Ca0.5Pb0.5HfO3–KTaO3 heterointerface (substrate: Ba0.5Pb0.5HfO3(001)); an ML model of a dielectric-dependent hybrid+SOC (remark: this method failed a lab check); hole barrier from the first layer into the second: 0.70 eV
Ba0.5Sr0.5Sn0.25Ge0.75O3–LaAlO3 heterointerface (substrate: PrScO3(001)); an ML model of a dielectric-dependent hybrid+SOC (remark: this method failed a lab check); hole barrier from the first layer into the second: -0.09 eV
BaSn0.5Ge0.5O3/LaLuO3 on BaSnO3(001); an ML model of a dielectric-dependent hybrid+SOC (remark: this method failed a lab check); hole barrier from the first layer into the second: -0.45 eV
BaHf0.25Ti0.75O3/Ba0.5Pb0.5Hf0.75Ti0.25O3 on SrHfO3(001); an ML model of a dielectric-dependent hybrid+SOC (remark: this method failed a lab check); hole barrier from the first layer into the second: -0.40 eV